Surrogate-model predictions for real and hypothetical materials (not simulated directly).

With ML-r2SCAN+rVV10, we obtain for two-layer TaTe2 (remark: this method failed a lab check) a work of separation of 0.413 J/m².
Calculations on amorphous Ti54Se46 with ML-r²SCAN (remark: a learned potential made the glass) yield a static dielectric constant of 18.3.
With an ML model of a dielectric-dependent hybrid + SOC, we obtain for a CaTi0.5Ge0.5O3/BaSnO3 heterostructure, strained to SrTiO3 (001) (remark: this method failed a lab check) a hole barrier from the first layer into the second of 0.48 eV.
Calculations on SrCd2O3 (Immm, no. 71) with ML-HSE06 yield an estimated band gap of 1.62 eV.